1. orthorhombic CuPdRhS4 in Imma, no. 74: ML-r2SCAN shifted to the HSE06 gap refractive index at 589 nm 4.4
2. C14H34Cl4O4 in P321: ML-r2SCAN+rVV10 shifted to the HSE06 gap refractive index at 589 nm 1.6
3. hexagonal NiRb2 in P6_3/mmc, no. 194: ML-r2SCAN shifted to the HSE06 gap refractive index at 589 nm 3.0
4. monoclinic CsGeKS3 in C2/m, no. 12: ML-r2SCAN+rVV10 shifted to the HSE06 gap refractive index at 589 nm 2.0
5. triclinic Br6CoMnTl2 in P-1, no. 2: ML-r2SCAN+U+rVV10 shifted to the HSE06 gap refractive index at 589 nm 2.2
6. Hg2InCr3S8 in R-3m: ML-r2SCAN shifted to the HSE06 gap refractive index at 589 nm 3.3
7. triclinic STe in P1, no. 1: an ML model of an independent-particle absorption spectrum (r2SCAN, shifted to HSE06's gap) refractive index at 589 nm 4.3
8. triclinic Al2O5Sn in P-1, no. 2: ML-r2SCAN shifted to the HSE06 gap refractive index at 589 nm 1.8
9. monoclinic Rb5SnTe6 in C2/m, no. 12: ML-r2SCAN+rVV10 shifted to the HSE06 gap refractive index at 589 nm 2.4
10. NaMgZnBeScSe5 in R3m: ML-r2SCAN+rVV10 shifted to the HSE06 gap refractive index at 589 nm 2.6
11. orthorhombic AlCuGd2S4 in Cmcm, no. 63: ML-r2SCAN shifted to the HSE06 gap refractive index at 589 nm 2.9
12. trigonal AgCoF6Y in P312, no. 149: ML-r2SCAN+U shifted to the HSE06 gap refractive index at 589 nm 1.5
13. monoclinic CoF6KRb2 in C2/m, no. 12: ML-r2SCAN+U shifted to the HSE06 gap refractive index at 589 nm 1.5
14. RbMn2F5 in Imma: ML-r2SCAN shifted to the HSE06 gap refractive index at 589 nm 1.5
15. monoclinic Mg2O8Sn3 in C2/m, no. 12: ML-r2SCAN shifted to the HSE06 gap refractive index at 589 nm 1.8
16. monoclinic Ce2K3S6Tl in C2/m, no. 12: ML-r2SCAN+rVV10 shifted to the HSE06 gap refractive index at 589 nm 2.7
17. SiBr3F in Pmma: ML-r2SCAN+rVV10 shifted to the HSE06 gap refractive index at 589 nm 1.7
18. tetragonal C2GdN4Na in I422, no. 97: ML-r2SCAN shifted to the HSE06 gap refractive index at 589 nm 2.0
19. triclinic Br2H42N24P2Pd in P-1, no. 2: ML-r2SCAN+rVV10 shifted to the HSE06 gap refractive index at 589 nm 1.7
20. ZnYScO4 in Pnma: ML-r2SCAN shifted to the HSE06 gap refractive index at 589 nm 2.0
21. trigonal MnTe5Zn4 in P3m1, no. 156: ML-r2SCAN+rVV10 shifted to the HSE06 gap refractive index at 589 nm 2.9
22. monoclinic C8H16N2NiSi2 in C2/c, no. 15: ML-r2SCAN+rVV10 shifted to the HSE06 gap refractive index at 589 nm 1.7
23. tetragonal CuF6Mg2 in P4_2/mnm, no. 136: ML-r2SCAN+U shifted to the HSE06 gap refractive index at 589 nm 1.4
24. orthorhombic Ba4Gd6O13 in Iba2, no. 45: ML-r2SCAN shifted to the HSE06 gap refractive index at 589 nm 2.0
25. tetragonal Rb4Se4Si in P4_2/nmc, no. 137: ML-r2SCAN+rVV10 shifted to the HSE06 gap refractive index at 589 nm 2.0
26. MnNiW2F12 in Pmc21: ML-r2SCAN+U shifted to the HSE06 gap refractive index at 589 nm 1.6
27. trigonal Ba2CaFeH8 in P-3m1, no. 164: ML-r2SCAN shifted to the HSE06 gap refractive index at 589 nm 2.1
28. monoclinic Cs2HfLa2Se6 in C2/m, no. 12: ML-r2SCAN+rVV10 shifted to the HSE06 gap refractive index at 589 nm 2.5
29. orthorhombic Ga3HfNa3Se8 in P2_12_12_1, no. 19: ML-r2SCAN+rVV10 shifted to the HSE06 gap refractive index at 589 nm 2.6
30. monoclinic AlLiSe4 in P2/c, no. 13: ML-r2SCAN shifted to the HSE06 gap refractive index at 589 nm 3.3
31. monoclinic potassium hexaiodotellurate (K2TeI6) in P2_1/c, no. 14: ML-r2SCAN+rVV10 shifted to the HSE06 gap refractive index at 589 nm 3.0
32. Ca2LaAsO6 in P21/c: ML-r2SCAN shifted to the HSE06 gap refractive index at 589 nm 1.9